Approximate values: calculated results with some random noise added.

With the approximate r2SCAN (Ansatz, on a learned potential's structure, coarse mesh) functional, the ΔE_seg per defect for a (20-21) grain boundary in Ru with O at interstitial sites 1 and 3 works out to about -1.71 eV.
Using approximate r2SCAN with HSE06 band edges, we find that the p-type SBH for the TiRe/GaSb (001) metal-semiconductor junction (remark: this method failed its lab check) is about 0.1 eV.
The conduction band offset ΔE_c (positive if lower in Si) obtained with approximate HSE06 for the interface of Si0.75Ge0.25 on Si(110) (remark: the alloy is an ordered stand-in) is about -0.06 eV.
This section concerns the C-for-Ge substitution at plane 2, site 5 (3 Ge + 1 Si coordination) in wide sample 9 of the a-Ti0.50(Si,Ge)0.50-on-Si0.5Ge0.5 contact, whose ΔΦ_Bn in approximate r2SCAN (VASP, relaxed, k points: 3) is 0.1 eV.
For a system consisting of a Σ = 9 (221) CSL boundary in copper containing an interstitial C atom at site 1, O in place of the loosely packed host atom and S in place of the tightly packed one, the approximate r2SCAN ΔE_seg per defect is -0.76 eV.
For the Ni3B/O-terminated diamond (111) metal-semiconductor junction (remark: this method failed its lab check), the p-type SBH at the approximate r2SCAN with HSE06 band edges level of theory is 2.14 eV.
As for Mo (110) [Im-3m] grown on InPO4 (011) [Cmcm] (remark: this method failed a lab check: work of separation), the interface separation energy with approximate r2SCAN+rVV10 comes out at about 2.51 J/m^2.
Method: approximate r2SCAN with HSE06 band edges; property: p-type SBH; structure: the Rh3Se8/AlGaN2 (000-1) metal-semiconductor junction (remark: this method failed its lab check); value: 0.90 eV.
Within the approximate r2SCAN approximation, the impurity segregation energy (interface minus bulk In0.25Ga0.75N) for O replacing N at the interface between In0.25Ga0.75N and the GaN(0001) substrate (2.85×10¹⁴ atoms/cm²) takes the value 0.04 eV.
According to approximate r2SCAN+rVV10, the interface separation energy for Ag2ZnSnS4 (103) [I-42m] grown on BaAl2Te4 (100) [P4/nbm] equals 0.62 J/m^2.
